Please note that all values here are machine-learned estimates of the indicated method's results, not actual calculations or measurements. Some random noise has been added.

Our estimated DFT (r2SCAN) estimate of the interfacial segregation energy for a substitutional Sb atom located at the SiGe(110)/Mg boundary (remark: an idealized interface) is about -1.5 eV.
The binding energy (positive if they attract) (between neutral defects) that estimated hybrid DFT (HSE06) assigns to a pair made of a Ta interstitial defect and substitutional Be in silicon-I is 2.48 eV.
Property: relaxed work of separation; system: Ti5Si3(10-10) coated with In(101), with 1.27 ML of B at the boundary (remark: not checked against measurements); estimated DFT (r2SCAN) value: about 1.1 J m⁻².
[estimated hybrid DFT (HSE06)] The pairwise binding energy for H at a site normally held by Se and Sb at a site normally held by Se on neighbouring sites in single-layer MoSe2 (remark: all defects neutral) is about 1.1 eV.
Question: For the Na(110)/Ru-terminated RuSi(111) stack with H at a dose of 6.8e14 cm^-2 between the layers (remark: this method has passed no lab check, and failed one on pairs that react), what is the relaxed film-substrate work of separation in estimated r2SCAN+rVV10? Answer: about 1.90 J m⁻².
Entry for the interface between Tl(0001) and Zr-terminated Zr2SnC(0001) containing 1.2e15 atoms/cm² of O (remark: this method has passed no lab check, and failed one on pairs that react): estimated r2SCAN+rVV10 work of adhesion (energy per area to part the interface into relaxed surfaces, leaving the impurity where the energy is lower) = about 0.75 J m⁻².
If estimated DFT (r2SCAN) is used for In at a site normally held by Si in the interfacial region of YCu5/Si(110) (remark: an idealized interface), the resulting interface segregation energy (referenced to the dopant inside the semiconductor, negative if the best interface site attracts it) is -1.0 eV.
The table lists the estimated r2SCAN+rVV10 work of separation for the Ru(0001)-on-Zr-terminated CaZrO3(010) interface carrying an amount of C equivalent to 0.80 ML (remark: this method failed a lab check: a work of adhesion's change between two substrates) as 1.7 J m⁻².
Checked the estimated hybrid DFT (HSE06) E_bind (positive means attraction) for neutral defects for S on Se's site next to interstitial Mo in zinc-blende ZnSe (F-43m) and got about 0.5 eV.
Checked the estimated hybrid DFT (HSE06) pair binding energy for neutral pair from neutral constituents (energy released on pairing) for a Na–C defect pair (Na_i–C_O) in B4 zinc monoxide and got about 1.8 eV.
Going by estimated DFT (r2SCAN), the segregation energy (dopant energy at the best interface site minus that inside the semiconductor) for interstitial Pt at the interface of TiNi2Ga on Si(111) (remark: an idealized interface) should be -0.8 eV.
We report the estimated r2SCAN+rVV10 relaxed film-substrate work of separation for the NiAl(110)/HfN(001) interface with 4.4 atoms of Ti per square nanometre (remark: this method has passed no lab check, and failed one on pairs that react) as 3.4 J m⁻².
We report the estimated hybrid DFT (HSE06) Eb (energy cost of separating the pair) for neutral pair from neutral constituents for the (As(O) + P(O)) complex in ferroelectric orthorhombic HfO2 as 1.08 eV.
The estimated hybrid DFT (HSE06) prediction for the association energy (neutral pair from neutral constituents, positive means attraction) of Be on W's site next to Mg on W's site in 2H-WS2 (P63/mmc) is 0.7 eV.
The predicted relaxed work of adhesion for the Pd(111)/PdCoO2(01-12) stack with O at 1/3 monolayer coverage between the layers (remark: this method has passed no lab check, and failed one on pairs that react), using estimated r2SCAN+rVV10, is 1.6 J m⁻².
The estimated hybrid DFT (HSE06) result for the trapping energy (energy released when the neutral cluster binds one more neutral interstitial) of the H_i defect bound to the Zn2V complex in diamond cubic Si (Fd-3m) is 2.18 eV.
